Estimates only: a machine-learned model predicted what each named method would give, and no value below is a calculation or measurement. Some random noise has been added.

The estimated HSE06 hybrid DFT binding energy (positive if they attract) (between neutral defects) for a cobalt–hydrogen defect pair (Coᵢ–Hᵢ) in Si is about 1.6 eV.
The entry for the sodium interstitial trapped by the Ga4V cluster in α-germanium (remark: all defects neutral) records the estimated HSE06 hybrid DFT binding energy of the added interstitial as about 1.5 eV.
This section concerns the As2SeV complex in α-Ge, whose full dissociation energy (cost of separating the cluster into a vacancy and individual dopants, all neutral) in estimated HSE06 hybrid DFT is 5.5 eV.
The incremental interstitial binding energy for an interstitial molybdenum atom added to a cluster of two Sb substituted next to a vacancy in elemental silicon (remark: all defects neutral), according to estimated HSE06 hybrid DFT, is 2.3 eV.
With the estimated HSE06 hybrid DFT functional, the sequential binding energy (energy with which the preformed neutral cluster holds one further neutral interstitial) for interstitial niobium attached to a vacant site bordered by two Se in substitutional positions in diamond cubic silicon (Fd-3m) works out to 2.1 eV.
Note on the titanium-molybdenum pair (Ti_i–Mo_Si) in Si: binding energy Eb (energy released on pairing) for neutral pair from neutral constituents with estimated HSE06 hybrid DFT is 2.51 eV.
Estimated HSE06 hybrid DFT | a complex of niobium on a lattice site and vanadium on a lattice site in diamond cubic silicon (Fd-3m, no. 227) | E_b (neutral pair from neutral constituents, > 0 is attractive) | about 2.4 eV
In the case of S on Ge's site next to interstitial Ta in zinc-blende SiGe (F-43m, an ordered alloy), the binding energy (positive if they attract) (between neutral defects) from estimated HSE06 hybrid DFT is 1.6 eV.
The binding energy of the complex for neutral defects (positive = bound) that estimated HSE06 hybrid DFT assigns to the complex formed by a Ba dopant on a Ge site and a vanadium dopant on a Ge site in zinc-blende Si0.5Ge0.5 (an ordered alloy) is 1.81 eV.
The entry for the defect in α-Ge made by adding the tungsten interstitial to the vacancy-dopant cluster B3V (remark: all defects neutral) records the estimated HSE06 hybrid DFT interstitial trapping energy as about 4.8 eV.
Q: What is the estimated HSE06 hybrid DFT neutral-interstitial binding energy for chlorine at an interstitial site bound to a monovacancy with four P substituted in its first shell in Ge? A: about 1.8 eV.
With estimated HSE06 hybrid DFT, the E_bind for neutral pair from neutral constituents (energy released on pairing) for As on Si's site next to interstitial Zr in diamond cubic Si (Fd-3m) is 0.5 eV.
This section concerns the (W_Si–Ta_i) defect complex in zinc-blende SiGe (F-43m, No. 216, an ordered alloy), whose binding energy of the complex (neutral defects, energy cost of separating the pair) in estimated HSE06 hybrid DFT is 2.20 eV.
